Estimated by a model fitted to DFT

Within ML-estimated HSE06 hybrid DFT, the Ti-Sn pair (TiAl–SnAl) in alpha-Al₂O₃ (remark: shallow levels aren't counted) is found to have a (0/-1) defect level below the bottom of the conduction band of 2.35 eV.
Within surrogate HSE06 hybrid DFT, the S-I pair (SC–IC) in C [Fd-3m] (remark: shallow levels aren't counted) is found to have a (+2/+1) defect level below the bottom of the conduction band of 3.78 eV.
The Be-Ti pair (Beᵢ–Ti_Hf) in monoclinic HfO₂ [P2₁/c] was studied in surrogate HSE06 hybrid DFT (remark: shallow levels aren't counted), where its (+2/+1) defect level below the bottom of the conduction band equals 2.68 eV.
B on C's site next to Se on C's site in 4H-SiC [P63mc] was studied in estimated HSE06 hybrid DFT (remark: shallow levels aren't counted), where its (+1/0) defect level below the bottom of the conduction band equals 0.29 eV.
The Co-W pair (Coᵢ–W_Zr) in zircon-type ZrSiO₄ was studied in ML-predicted HSE06 hybrid DFT (remark: shallow levels aren't counted), where its (0/-1) defect level below the bottom of the conduction band equals 1.16 eV.